ML-HSE06 hybrid DFT predicts that Co2 O6 Te1(100) surface [P42/mnm] (from the bulk band edges) has a valence band maximum below the vacuum level of 9.13 eV. ML-r2SCAN meta-GGA gives the (10-11) surface of potassium barium niobium oxide (KBa3NbO6) [R-3c] (from the bulk band edges) a valence band maximum below the vacuum level of 3.42 eV. ML-HSE06 hybrid DFT predicts that the (001) surface of strontium hafnium sulfide (Sr2HfS4) [I4/mmm] (from the bulk band edges) has a valence band maximum below the vacuum level of 5.18 eV. ML-r2SCAN+rVV10 gives Br2 Cs4 O1(101) surface [I4/mmm] (from the bulk band edges) a valence band maximum below the vacuum level of 2.13 eV. ML-r2SCAN+U predicts that the (100) surface of sodium iron double molybdate (NaFeMo2O8) [C2/c] (from the bulk band edges) has a valence band maximum below the vacuum level of 8.62 eV. ML-HSE06 hybrid DFT gives the (151) surface of Pb2NiPuO8 [Cmmm] (from the bulk band edges) a valence band maximum below the vacuum level of 7.61 eV. ML-HSE06 hybrid DFT predicts that the (100) surface of LaOCl [Pmmn] (from the bulk band edges) has a valence band maximum below the vacuum level of 7.68 eV. ML-HSE06 hybrid DFT predicts that the (11-23) surface of barium zirconium oxide (Ba2Zr7O16) [R-3] (from the bulk band edges) has a valence band maximum below the vacuum level of 7.14 eV. ML-HSE06 hybrid DFT predicts that As1 Ge2 Mg2 P3(211) surface [I-4] (from the bulk band edges) has a valence band maximum below the vacuum level of 5.60 eV. ML-HSE06 hybrid DFT gives the (10-11) surface of hafnium(IV) nitride (Hf3N4) [R-3m] (from the bulk band edges) a valence band maximum below the vacuum level of 5.26 eV. ML-HSE06 hybrid DFT gives Ge6 Lu4 O21 Si2(100) surface [Cc] (from the bulk band edges) a valence band maximum below the vacuum level of 6.85 eV. ML-r2SCAN+U gives the (01-12) surface of cobalt dioxide (CoO2) [P-3c1] (from the bulk band edges) a valence band maximum below the vacuum level of 7.37 eV. ML-r2SCAN+rVV10 gives the (2-1-13) surface of barium stannate (BaSnO3) [R-3] (from the bulk band edges) a valence band maximum below the vacuum level of 5.84 eV. ML-r2SCAN meta-GGA gives As1 Be1 S1(10-1) surface [P21/c] (from the bulk band edges) a valence band maximum below the vacuum level of 5.30 eV. ML-HSE06 hybrid DFT predicts that C38H38O2(001) surface [P-1] (from the bulk band edges) has a valence band maximum below the vacuum level of 5.15 eV. ML-HSE06 hybrid DFT predicts that As1 La1 Mn1 O1(102) surface [P4/nmm] (from the bulk band edges) has a valence band maximum below the vacuum level of 4.10 eV.